ML estimates (not calculations)

## amorphous La78Si22 oxide
ML-r²SCAN with HSE06's shift results
remark: a learned potential made the glass; this method failed a lab check
predicted Tauc bandgap E$_g$: 5.36 eV

## Al$_{0.57}$Ga$_{0.3}$Hf$_{0.13}$O$_{0.87}$N$_{0.47}$ glass
ML-r²SCAN with HSE06's shift results
remark: a learned potential made the glass; this method failed a lab check
predicted Tauc bandgap E$_g$: 3.96 eV

## (HfO$_2$)$_{0.52}$(GeO$_2$)$_{0.27}$(ZnO)$_{0.12}$(SnO$_2$)$_{0.09}$ glass
ML-r²SCAN with HSE06's shift results
remark: a learned potential made the glass; this method failed a lab check
predicted Tauc bandgap E$_g$: 4.59 eV

## amorphous Se44B29La27 oxide
ML-r²SCAN with HSE06's shift results
remark: a learned potential made the glass; this method failed a lab check
predicted Tauc bandgap E$_g$: 4.97 eV